{"formula": "YIn contact on GaSb(110)", "xc": "ML-r2SCAN", "specific interfacial energy [J/m2]": -0.52}
{"formula": "LaScO3/NaTa0.5Sb0.5O3 on LaScO3(001)", "xc": "an ML model of a dielectric-dependent hybrid + spin-orbit coupling", "remark": "this method failed a lab check", "conduction-band offset (NaTa0.5Sb0.5O3 minus LaScO3) [eV]": -1.89}
{"formula": "CsNaSi2", "sg": "P21/c", "xc": "ML-r2SCAN", "CBM effective mass [m₀]": 0.75}
{"formula": "film of cubic KMgF3(100) on cubic CrN(100)", "xc": "ML-r2SCAN+rVV10", "remark": "this method failed a lab check", "interfacial work of separation [J/m2]": 1.62}
{"formula": "Al0.125Ga0.875As0.625Sb0.375/Al0.375Ga0.625As on InP(001)", "xc": "ML-HSE06 + spin-orbit coupling", "remark": "this method failed a lab check", "valence-band offset (Al0.125Ga0.875As0.625Sb0.375 minus Al0.375Ga0.625As) [eV]": 0.34}
{"formula": "W2TiMn3O9", "sg": "C2", "xc": "ML-r2SCAN+U", "hole effective mass [m₀]": 6.1}
{"formula": "cubic ZnAl2O4(110) grown on trigonal MgCl2(0001)", "xc": "ML-r2SCAN+rVV10 with HSE06 band edges", "valence-band offset (ZnAl2O4 minus MgCl2) [eV]": 0.85}
{"formula": "Co3Ta2Sr3O14", "sg": "P-6", "xc": "ML-r2SCAN", "B0 [GPa]": 131}
{"formula": "amorphous As13Sb12Se60S15", "xc": "ML-HSE06", "remark": "a learned potential made the glass", "predicted band gap (tail states excluded) [eV]": 1.89}
{"formula": "SnBi4O7", "sg": "P-3m1", "case": "at a temperature of 300 K", "xc": "ML-r2SCAN+rVV10", "κL (isotopically pure) [W/m-K]": 1.61}
{"formula": "MgN2C4", "sg": "Cm", "xc": "ML-r2SCAN+U", "remark": "without LO-TO splitting", "highest phonon wavenumber at q = 0 (without LO–TO splitting) [cm⁻¹]": 2250}
{"formula": "Al0.8125Ga0.1875As0.4375P0.5625/GaAs1−xPx (x = 0.375) interface, pseudomorphic on In0.8125Al0.1875P(001)", "xc": "ML-HSE06 + spin-orbit coupling", "remark": "this method failed a lab check", "conduction-band offset (GaAs0.625P0.375 minus Al0.8125Ga0.1875As0.4375P0.5625) [eV]": 0.09}
{"formula": "crystalline Ti3MoN4 gate electrode on amorphous Al2O3, with 7 interfacial O atoms per nm²", "xc": "ML-r2SCAN", "remark": "a learned potential made the glass", "work per unit area to separate the interface without relaxation [J/m2]": 3.71}
{"formula": "melt-quenched amorphous Al19.6Ge10.4La6.4Hf3.6O46.2N13.8", "xc": "ML-r2SCAN", "remark": "a learned potential made the glass", "total dielectric constant (electronic + ionic)": 13.1}
{"formula": "Al2Zn2O5", "sg": "P-4m2", "xc": "ML-r2SCAN+U", "enthalpy of formation [eV per atom]": -2.57}
{"formula": "ZrB12 contact on Si(111), with Zn segregation", "xc": "ML-r2SCAN with HSE06 band edges", "remark": "this method failed a lab check", "Schottky barrier to the conduction band [eV]": 0.47}
{"formula": "AlHf3C2", "sg": "P63/mmc", "case": "Al_i migration, path: the easiest", "xc": "ML-r2SCAN on a learned potential's paths", "barrier height for migration [eV]": 0.28}
{"formula": "melt-quenched amorphous Si20.5La11.4Sr6.1O57.7N4.3", "xc": "ML-HSE06", "remark": "a learned potential made the glass", "predicted band gap (tail states included) [eV]": 4.98}
{"formula": "MgCa2O3", "sg": "Cmc21", "case": "native magnesium interstitial", "xc": "ML-r2SCAN with HSE06 band edges", "remark": "further charges may be stable", "(0/+1) CTL above the VBM [eV]": 4.87}
{"formula": "NiB3Ir3Ru3C6 (110)", "sg": "Pn-3", "xc": "ML-r2SCAN", "workfunction [eV]": 4.96}
{"formula": "ArK2Cu4P2Se10", "sg": "P213", "case": "at a temperature of 300 K", "xc": "ML-r2SCAN+rVV10", "κL (isotopically pure) [W/m-K]": 0.299}
{"formula": "In0.1875Al0.8125N/Al0.875Ga0.125N on GaN(10−10)", "xc": "ML-HSE06 + spin-orbit coupling", "remark": "this method failed a lab check", "valence-band offset (In0.1875Al0.8125N minus Al0.875Ga0.125N) [eV]": 0.17}
{"formula": "B9H13C2N3O5", "sg": "P-1", "xc": "ML-r2SCAN+rVV10", "hole effective mass [m₀]": 11.7}
{"formula": "Hf7Fr4Te8O40", "sg": "P-1", "xc": "ML-HSE06", "ε∞": 3.43}